Estimates for ideal, clean interfaces

Compound  Functional  Remark  Result
trigonal Co2AlSi2(11-20) on top of cubic Laves phase LuIr2(110)  ML-estimated r2SCAN+rVV10  -  work of separation per unit area 4.11 J/m^2
B2 NdZn(110) on top of orthorhombic YSi(001)  ML-estimated r2SCAN+rVV10  -  work of separation per unit area 1.93 J/m^2
orthorhombic Ti3B4(001) on top of rhombohedral RbLaS2(10-14)  ML-estimated r2SCAN+rVV10  this method failed a lab check: work of separation  work of separation per unit area 0.93 J/m^2
Ag(111) on Co-ended CoSi(111) (FeSi structure)  ML-estimated r2SCAN+rVV10  this method has passed no lab check, and failed one on pairs that react  interface separation energy 2.14 J/m^2
P63/mmc Tm(0001) on Pm-3m ScPt3(111)  ML-estimated r2SCAN+rVV10  -  work of separation per unit area 4.11 J/m^2
tetragonal SnF4(001) on top of tetragonal BaTe3(001)  ML-estimated r2SCAN+rVV10  -  work of separation per unit area 0.2 J/m^2
monoclinic InTaO4(010) on top of tetragonal PtS(101)  ML-estimated r2SCAN+rVV10  -  work of separation per unit area 0.7 J/m^2
I41md TaP(103) on Pnma Pd3B(001)  ML-estimated r2SCAN+rVV10  -  work of separation per unit area 2.56 J/m^2
orthorhombic FeAl3Si2(100) on top of orthorhombic Ag3Sn(021)  ML-estimated r2SCAN+rVV10  -  work of separation per unit area 1.8 J/m^2
orthorhombic CuSe2(101) on top of TiO2(110) [P4_2/mnm]  ML-estimated r2SCAN+rVV10  this method failed a lab check: work of separation  work of separation per unit area 0.25 J/m^2
D019 Ti3Al(0001) on top of Cu3Au-type NbIr3(111)  ML-estimated r2SCAN+rVV10  -  work of separation per unit area 5.8 J/m^2
hexagonal CdS(11-20) on top of cubic Na2Se(110)  ML-estimated r2SCAN+rVV10  -  work of separation per unit area 0.46 J/m^2